At the ML-r2SCAN level, CaSe2O5 (C2/c) shows a shear modulus of 18.0 GPa.
According to ML-r2SCAN, Ba3Gd2O7 (I4/mmm) has a shear modulus of 45.2 GPa.